Approximate values from a learned model for possibly hypothetical materials (not calculations)

When antisite S on the Se sublattice (S$_\text{Se}$) in Ac$_{4}$SeS$_{5}$ [C2/m, No. 12] (at the chemical potential limit most favorable to the defect) is calculated with ML-r2SCAN with HSE06 band edges (remark: further charges may be stable), the formation energy with Fermi level at valence band top (charge 0) is -0.03 eV.

We ran ML-r2SCAN+rVV10 on Tl(0001) on C49-structured TiSi$_{2}$(001) (remark: this method failed a lab check) and found that its contact angle is 0 degrees.

When the Mg-Rh-Cu compound MgRhCu$_{5}$ [Pm-3m, No. 221] is calculated with ML-DFT (r2SCAN), the resistivity times mean free path is 11.1 ×10⁻¹⁶ Ω m².

We ran ML-r2SCAN+SOC on tin lutetium gold sulfide (SnLuAuS$_{3}$) [Cmcm, No. 63] and found that its conduction spin splitting coefficient α is 0.0000 eV Å.